Estimates, from a fitted model

# ML-estimated isotropic shear modulus [GPa]; ML-estimated formation enthalpy [eV/atom]; ML-estimated tensile modulus [GPa]; ML-estimated volume modulus [GPa]
La2InRh9 59, -0.43, 160, 155
GdMn 30, -0.09, 73, 50.1
Ti2In 55, -0.22, 140, 108
Sb6InS4 17, -0.26, 41, 34.5
Mn2.6Nb0.4 79, -0.09, 200, 127
Ce5SO8 57, -3.6, 150, 130
Ti6AlSiRu4 90, -0.70, 220, 191
erbium oxyfluoride (ErOF) 74, -4.2, 190, 145
I4/mmm BaNd2Al2S7 33, -2.0, 80, 62
Ir3PbO7 75, -0.9, 200, 217
P63/mmc Ti3Si0.9Ge0.1C2 140, -0.9, 340, 183
La4Bi2Se9 29, -1.6, 73, 58
fluorine (F) 3.5, -0.22, 9, 4.01
Mg3Sb1.98Te0.02 15, -0.49, 40, 38.9
Fe2TaNbO8 79, -2.5, 210, 200
Te0.96Se0.04 15, -0.02, 41, 19.9
NbAlV 80, -0.27, 210, 161
H5Pt3 39, 0.08, 100, 151
antimony pentafluoride (SbF5) 14, -2.3, 34, 14.2
Imm2 Cu2Ga0.06Ge0.94Se3 22, -0.31, 55, 48.0
I4/mmm VPd1.8Pt1.2 90, -0.24, 250, 213
Ti3Si0.42Ge0.58C2 130, -0.9, 320, 173